Surrogate-model predictions

silicon, nearest-neighbour pair of Ag substituting for Si and Pd substituting for Si by surrogate HSE06 (remark: shallow levels aren't counted) => transition level below conduction band (+1/0) 0.82 eV
monoclinic ZrO2, complex of a Nb_Zr substitution and a Nb_Zr substitution by ML-predicted HSE06 (remark: shallow levels aren't counted) => charge transition level (-1/-2) below the conduction band minimum 0.53 eV
β-Ga2O3, Fe substituting for Ga next to a W_Ga substitution by ML-estimated HSE06 (remark: shallow levels aren't counted) => distance of the +1/0 level below the conduction band 0.9 eV